Estimated by a model fitted to DFT

With ML-estimated r2SCAN+rVV10, we obtain for cubic PtSn2 (111) on top of bcc Cs (111) a work of interfacial separation of 0.81 J m-2.
With ML-estimated r2SCAN+rVV10, we obtain for Pm-3m ScPt(110) on F-43m BAs(110) (remark: this method failed a lab check: work of separation) a work of interfacial separation of 2.19 J m-2.
Calculations on a V (110)/Sr-terminated SrMoO3 (001) stack with ML-estimated r2SCAN+rVV10 (remark: this method has passed no lab check, and failed one on pairs that react) yield a work of separation (WoS) of 1.79 J m-2.
Calculations on bcc Nb (110) on top of tetragonal Nb5Se4 (100) with ML-estimated r2SCAN+rVV10 yield a work of interfacial separation of 1.91 J m-2.
Calculations on fcc Au (100) on top of cubic ZnS (110) with ML-estimated r2SCAN+rVV10 (remark: this method failed a lab check: work of separation) yield a work of interfacial separation of 0.91 J m-2.
With ML-estimated r2SCAN+rVV10, we obtain for β-MoTe2 (001) on top of monoclinic Y2SiO5 (10-1) (remark: this method failed a lab check: work of separation) a work of interfacial separation of 0.33 J m-2.
With ML-estimated r2SCAN+rVV10, we obtain for orthorhombic Y3TaO7 (110) on top of hexagonal Sc2O2S (0001) a work of interfacial separation of 2.13 J m-2.
Calculations on hexagonal Co (0001) on top of hexagonal PbI2 (0001) with ML-estimated r2SCAN+rVV10 (remark: this method failed a lab check: work of separation) yield a work of interfacial separation of 0.55 J m-2.